amorphous Sr0.83Ba0.17O
functional: ML-r2SCAN+rVV10
remark: a learned potential made the glass
density (d): 4.59 g/cm^3

junction between GaAs0.5625Sb0.4375 and In0.5Al0.5As, coherently strained to (001)-oriented GaSb
functional: ML-HSE06 + SOC
remark: this method failed a lab check
conduction band offset of In0.5Al0.5As with respect to GaAs0.5625Sb0.4375: 0.22 eV

Ca4SbTe2I in I4/mmm
functional: ML-r2SCAN+rVV10
ΔH_f: -1.68 eV/atom

junction between PbTi0.25Ge0.75O3 and KNb0.5Sb0.5O3, coherently strained to (001)-oriented SrSnO3
functional: an ML model of a dielectric-dependent hybrid + SOC
remark: this method failed a lab check
conduction band offset of KNb0.5Sb0.5O3 with respect to PbTi0.25Ge0.75O3: 0.68 eV

a-Y2O3/Ge insulator-semiconductor interface
functional: ML-r2SCAN with hybrid band edges
remark: a learned potential made the glass; this method failed a lab check
conduction band offset of Y2O3 with respect to Ge: 2.40 eV

cobalt containing dissolved technetium at 650 kelvin
functional: ML-DFT (r2SCAN)
segregation free energy at grain boundaries (ΔF_seg): -0.24 eV

amorphous Ta53Nb22Zr17Hf8 oxide
functional: ML-DFT (r2SCAN)
remark: a learned potential made the glass
ε_s: 20.0

MgMoO4 in C2/m, F_O center
functional: ML-r2SCAN with HSE06 band edges
remark: further charges may be stable
(+1/0) thermodynamic transition level above the valence band edge: 3.50 eV